# A fitted model's guesses (not simulated directly)

When Na₄AgF₅ (sodium silver fluoride) (C2/m, monoclinic) is calculated with ML-DFT (r2SCAN), the formation energy from the elements is -2.59 eV per atom.